Estimated by a model fitted to DFT

- Fd-3m LiGa(110) on top of Fm-3m YB12(110): ML-predicted r²SCAN+rVV10 work of separation (WoS) 2.47 J m-2
- P2_1/m TaSe3(10-1) on top of Fm-3m Co2FeAl(111): ML-predicted r²SCAN+rVV10 work of separation (WoS) 1.87 J m-2
- C2/m TaSb2(001) on top of P4_2/mnm V8N(100): ML-predicted r²SCAN+rVV10 work of separation (WoS) 4.18 J m-2
- Fm-3m TiN(100) on R-3m KPrTe2(10-14): ML-predicted r²SCAN+rVV10 (remark: this method failed a lab check: work of separation) work of separation (WoS) 0.55 J m-2
- CoAl(110) coating on NbC(110): ML-predicted r²SCAN+rVV10 (remark: this method has passed no lab check, and failed one on pairs that react) interfacial cleavage energy 3.84 J m-2
- Fm-3m Ag(111) on P4/nmm Ta2Se(001): ML-predicted r²SCAN+rVV10 work of separation (WoS) 0.81 J m-2
- Fd-3m LiGa(100) on top of Pm-3m TbHg(111): ML-predicted r²SCAN+rVV10 work of separation (WoS) 1.94 J m-2
- I4/mcm Fe2B(001) on top of Fdd2 Y3Ge5(011): ML-predicted r²SCAN+rVV10 work of separation (WoS) 3.05 J m-2
- Cmc2_1 Cs2Se3(010) on top of Fd-3m Ge(100): ML-predicted r²SCAN+rVV10 work of separation (WoS) 0.71 J m-2
- Pb(001) on La2SiO5(−101) (X1 oxyorthosilicate structure): ML-predicted r²SCAN+rVV10 (remark: this method failed a lab check: a work of adhesion's change between two substrates) interfacial cleavage energy 0.43 J m-2
- Cu(111) coating on KBr(001): ML-predicted r²SCAN+rVV10 (remark: this method failed a lab check: a work of adhesion's change between two substrates) interfacial cleavage energy 0.41 J m-2
- C2/m NbTe2(10-1) on top of P4/nmm BiOF(001): ML-predicted r²SCAN+rVV10 (remark: this method failed a lab check: work of separation) work of separation (WoS) 0.21 J m-2
- P63/mmc Zn(10-10) on I4/mmm HfH2(112): ML-predicted r²SCAN+rVV10 work of separation (WoS) 2.12 J m-2
- F-43m GaN(111)A on top of R-3m RbSmO2(0001): ML-predicted r²SCAN+rVV10 work of separation (WoS) 0.61 J m-2
- Mg(0001) coating on C-terminated WC(0001): ML-predicted r²SCAN+rVV10 (remark: this method has passed no lab check, and failed one on pairs that react) interfacial cleavage energy 4.39 J m-2
- P6/mmm YCu5(10-10) on top of P6_3mc BeO(10-10): ML-predicted r²SCAN+rVV10 (remark: this method failed a lab check: work of separation) work of separation (WoS) 1.19 J m-2
- I4_1/amd Mo2N(001) on top of I4/mmm SrGa4(103): ML-predicted r²SCAN+rVV10 work of separation (WoS) 2.43 J m-2
- P63/mmc Hf(10-11) on R3m MoS2(0001): ML-predicted r²SCAN+rVV10 (remark: this method failed a lab check: work of separation) work of separation (WoS) 2.62 J m-2
- Cmcm ZrSi2(010) on Fm-3m CaF2(110): ML-predicted r²SCAN+rVV10 (remark: this method failed a lab check: work of separation) work of separation (WoS) 1.34 J m-2
- R-3m BaNiF6(10-10) on top of P4_12_12 SiO2(001): ML-predicted r²SCAN+rVV10 work of separation (WoS) 1.23 J m-2
- Cmcm TaB(111) on top of P2_12_12_1 BaSiO3(001): ML-predicted r²SCAN+rVV10 (remark: this method failed a lab check: work of separation) work of separation (WoS) 0.96 J m-2
- Fm-3m ZrN(100) on I4/mcm V5Si3(110): ML-predicted r²SCAN+rVV10 work of separation (WoS) 3.68 J m-2
- P63/mmc VP(10-10) on I4/mmm Sr3Ti2O7(001): ML-predicted r²SCAN+rVV10 (remark: this method failed a lab check: work of separation) work of separation (WoS) 0.45 J m-2
- P6_3/mcm Zr5Si3(10-11) on top of Pm-3m PaIr3(110): ML-predicted r²SCAN+rVV10 work of separation (WoS) 5.02 J m-2